According to ML-r2SCAN+rVV10, R-3m Sr3V2O8(0001) on P42/nmc ZrO2(001) (remark: this method failed a lab check) has a work of separation of 0.84 J/m².
At the ML-DFT (r2SCAN) level, tetragonal Y3ScSb2Pd10Pt [No. 99] shows a shear modulus of 42.1 GPa.
According to ML-r2SCAN+rVV10, the interface between silver(001) and strontium molybdate (112) (remark: this method failed a lab check) has a work of separation of 0.59 J/m².
According to ML-r2SCAN with HSE06 band edges, an YGe/gallium nitride (10-10) Schottky contact (remark: this method failed a lab check) has an electron barrier of 0.99 eV.
At the ML-r2SCAN+rVV10 level, C14H13NO5 [P-1] shows a mean electron effective mass of 7.5 m_e.
At the ML-DFT (r2SCAN) level, monoclinic La7Ni7Ag14Pd7Ru [No. 12] shows a bulk modulus of 102 GPa.
At the ML-r2SCANh level, CuMg8Rh15O32 [R-3m] shows a formation energy of -1.56 eV/atom.
At the ML-r2SCAN+rVV10 level, an orthorhombic Dy2SbS(102) slab [No. 59] shows a work function of 3.22 eV.
At the ML-r2SCAN+U level, MgPtO3 [P21/c] shows a shear modulus of 90 GPa.
At the ML-r2SCAN+rVV10 level, amorphous germanium-antimony-tellurium-selenium (31 at.% Ge, 15 at.% Sb, 14 at.% Te and 40 at.% Se) (remark: a learned potential made the glass) shows a formation energy of -0.09 eV/atom.
At the ML-DFT (r2SCAN) level, a tetragonal Ti2FeCu2(110) slab [No. 139] shows a work function of 4.44 eV.
According to ML-DFT (r2SCAN), K10MoAs14Cu2S2I2 [P1] has a formation energy of -0.64 eV/atom.
At the ML-r2SCAN+rVV10 with HSE06 band edges level, a substitutional Mn impurity at the Zn site in cubic Cd3ZnSe4 [No. 215] (at the defect's most favorable μ limit) (remark: further charges may be stable) shows a formation energy with Fermi level in mid gap of -0.11 eV.
At the ML-DFT (r2SCAN) level, a tetragonal NiPtPb2(110) slab [No. 99] shows a work function of 4.02 eV.
At the ML-r2SCAN with HSE06's shift level, amorphous Fe50B50 oxynitride with 24% N (remark: a learned potential made the glass; this method failed a lab check) shows a predicted Tauc gap of 3.80 eV.
At the ML-r2SCAN+rVV10 level, a-Zr-La-Sr-O (cation ratio Zr:La:Sr = 74:16:10) (remark: a learned potential made the glass) shows a formation energy of -3.67 eV/atom.